Estimates for ideal, clean interfaces

a NiTe2(0001)/Au(111) stack was studied in ML-estimated r2SCAN+rVV10, where its ideal work of separation equals 1.16 J/m2.